Learned estimates of DFT results for possibly hypothetical materials (not calculations)

[ML-r2SCAN] tetragonal Sr2Pd7Ge [P-4m2]: G-modulus = 28.9 GPa